Values estimated by a neural network for known or invented materials:

Within ML-r2SCAN, tetragonal NiMg$_2$LaSr (P4/mmm, No. 123) is found to have a volume dependence of the magnetic moment, ∂ln m/∂ln V of 1.3.
monoclinic MnGeO$_4$ (P2$_1$/c, No. 14) was studied in ML-r²SCAN+U, where its volume dependence of the magnetic moment, ∂ln m/∂ln V equals 0.6.
Within ML-r2SCAN, Sc4CoAl3 (P4/mmm) is found to have a volume dependence of the magnetic moment, ∂ln m/∂ln V of 1.1.
Within ML-r²SCAN+U, monoclinic AlNiLa$_2$O$_6$ (C2/m, No. 12) is found to have a volume dependence of the magnetic moment, ∂ln m/∂ln V of 1.2.
Within ML-r2SCAN, hexagonal KMnC$_3$N$_3$ (P-6m2, No. 187) is found to have a volume dependence of the magnetic moment, ∂ln m/∂ln V of 0.3.
Within ML-r2SCAN, tetragonal TlNiSrP$_2$ (I-4m2, No. 119) is found to have a volume dependence of the magnetic moment, ∂ln m/∂ln V of 1.7.
cubic Ag$_3$Cr$_{12}$Y$_8$S$_{30}$ (F-43m, No. 216) was studied in ML-r2SCAN, where its volume dependence of the magnetic moment, ∂ln m/∂ln V equals 0.4.
Within ML-r2SCAN, tetragonal CoMgLa$_2$Ba (P4/mmm, No. 123) is found to have a volume dependence of the magnetic moment, ∂ln m/∂ln V of 4.0.